Neural-network predictions for possibly hypothetical materials (not first-principles results).

ML-r²SCAN+rVV10 predicts that Ba1 S4 Tb2 in #107 has a Debye temp. (from avg. phonon frequency) of 324 K.
ML-r2SCAN predicts that Ba1 Cu2 Ga5 In10 Y11 in #2 has a lowest plasmon excitation energy of 13 eV.